Machine-learning estimates, not calculations

Calculations on an interstitial Li atom next to the Pd-on-Ge substitution in diamond-cubic Ge (Fd-3m) with ML-estimated HSE06 yield a binding energy for E_F pinned at the conduction band's bottom of 0.77 eV.
Calculations on the nearest-neighbour configuration of the Al vacancy and Br at a site normally held by O in alpha-Al2O3 (R-3c) with ML-estimated HSE06 (remark: shallow levels aren't counted) yield a thermodynamic charge transition level (+4/+3) from the valence band of 0.31 eV.
Calculations on a complex of molybdenum replacing an yttrium atom and a sodium interstitial in bixbyite Y2O3 with ML-HSE06 (remark: shallow levels aren't counted) yield a ε(0/-1) − E_V of 4.95 eV.
With ML-predicted HSE06, we obtain for the Ta_Zr substitutional defect directly beside Sr at a site normally held by Zr in Hf0.5Zr0.5O2 in hafnia's polar orthorhombic form, with Hf and Zr in alternate (001) planes (remark: shallow levels aren't counted) a E(+1/-1) − E_VBM of 1.1 eV.
Calculations on interstitial Ni as a nearest neighbour of the Fe_i defect in fluorite CeO2 with surrogate HSE06 yield a binding energy (positive if they attract) (Fe_i(+2) + Ni_i(+1) → Fe_i–Ni_i(+3)) of 0.15 eV.
Calculations on an extra C atom between lattice sites immediately neighbouring O at an interstitial site in cuprite Cu2O with ML-predicted HSE06 (remark: shallow levels aren't counted) yield a +1/0 ionization level above the VBM of 0.41 eV.
Calculations on the first-neighbour pair formed by the C_i defect and the Mn_i defect in diamond cubic Si (Fd-3m) with ML-estimated HSE06 yield a neutral complex dissociation energy of 2.25 eV.
Calculations on the Be_i defect and As occupying one C site side by side in diamond with estimated HSE06 yield a binding energy of the 0 complex of 0.92 eV.
Calculations on C migration by the interstitial mechanism in HfO2 (Pca21) (polar orthorhombic, charge 0) with ML-r2SCAN yield an energy barrier for diffusion (excluding formation) of 1.43 eV.
With surrogate HSE06, we obtain for substitutional Y on the Ga site next to one P atom in place of a host O atom in β-Ga2O3 a E_B (neutral) of -0.31 eV.
Calculations on Cd on the Ga sublattice directly beside As on the Ga sublattice in wurtzite GaN with surrogate HSE06 (remark: shallow levels aren't counted) yield a transition level above valence band (+1/-1) of 2.94 eV.
Calculations on a nearest-neighbor pair of an extra, interstitial iron atom and beryllium on the silicon site in 4H-SiC with ML-predicted HSE06 (remark: shallow levels aren't counted) yield a ε(0/-1) above the valence band maximum of 1.65 eV.
Calculations on manganese migration by the vacancy mechanism in ZnTe (F-43m) (zinc-blende, on Zn's site, paired with a vacancy of Zn, charge +1) with estimated HSE06 yield a migration enthalpy of 1.59 eV.
Calculations on the 1NN complex of Re occupying one Si site with substitutional C on the Si site in α-quartz SiO2 with surrogate HSE06 (remark: shallow levels aren't counted) yield a thermodynamic charge transition level (+2/+1) from the valence band of 1.74 eV.
With ML-estimated HSE06, we obtain for the F_N-Co_i pair in bulk hexagonal BN (remark: shallow levels aren't counted) a location of ε(+3/+2) above the valence band edge of 0.98 eV.
Calculations on Li at a site normally held by Cd in the first coordination shell of the Sr_Cd substitutional defect in zinc-blende CdTe (F-43m) with ML-HSE06 yield a binding energy (positive if they attract) (Fermi level at the valence band's top) of 0.08 eV.
With ML-estimated r2SCAN, we obtain for the Na_Ta–V_Ta complex in bcc Ta a hopping barrier for long-range diffusion of 1.03 eV.
Calculations on Cr_i in charge state +1 in tetragonal ZrO2 with ML-estimated r2SCAN yield a kinetic barrier to long-range diffusion of 2.17 eV.
Calculations on the nearest-neighbour pair of one Sc atom in place of a host Mo atom and a vacancy left by a missing Mo atom in 2H-MoS2 (P63/mmc) with ML-predicted HSE06 (remark: shallow levels aren't counted) yield a ε(-2/-3) referenced to the valence band edge of 0.95 eV.
Calculations on Mn at an interstitial site and the Si_i defect on neighbouring sites in SiGe, ordered as zinc blende (the real alloy is random) with ML-estimated HSE06 (remark: shallow levels aren't counted) yield a ε(+2/+1) above the valence band maximum of 0.04 eV.
Calculations on P on O's site next to interstitial Na in InGaZnO4 (P2/m) (an ordered alloy) with ML-predicted HSE06 (remark: shallow levels aren't counted) yield a position of the +2/0 level above the VBM of 1.69 eV.
With ML-HSE06, we obtain for the N-on-As substitution paired with a single Ge atom replacing Ga at nearest-neighbour distance in zinc-blende GaAs (remark: shallow levels aren't counted) a 0/-1 level, VBM-referenced of 1.13 eV.
Calculations on substitutional Si on the Ge site immediately neighbouring Mo occupying one Ge site in quartz-type GeO2 with surrogate HSE06 yield a binding energy for all-neutral constituents of 0.11 eV.
With estimated HSE06, we obtain for the nearest-neighbour configuration of the H_i defect and Fe at a site normally held by Sn in alpha-SnO a charge-neutral pair binding energy of 0.31 eV.